AuAl2(111) contact to ML WSe2 by ML-r²SCAN+rVV10 with HSE06 band edges (remark: this method failed a lab check) → Schottky barrier Φ_n 0.73 eV
Zn2Au4NbSc2 (space group Amm2) by ML-r²SCAN → ΔH_f -0.50 eV per atom
Mo2V3KO14 (space group Cm), tantalum substitutional on molybdenum, in the growth that favours it most by ML-r²SCAN with HSE06 band edges (remark: further charges may be stable) → defect formation energy at mid-gap 1.68 eV
Pt2Zn (space group Immm) by ML-r²SCAN → compression modulus 221 GPa
In0.1875Al0.0625Ga0.75As/GaAs on In0.277Al0.723As(110) by ML-HSE06 with spin–orbit coupling (remark: this method failed a lab check) → VBO (In0.1875Al0.0625Ga0.75As − GaAs) -0.07 eV
Cu(111)/GaF3(0001) stack by ML-r²SCAN+rVV10 with HSE06 band edges (remark: this method failed a lab check) → Schottky barrier Φ_n 2.26 eV
Ga3Cu on top of a-HfO2 by ML-r²SCAN (remark: a learned potential made the glass; this method failed a lab check) → gate electrode EWF 3.88 eV
CdHf on top of a-HfO2 by ML-r²SCAN (remark: a learned potential made the glass; this method failed a lab check) → gate electrode EWF 3.51 eV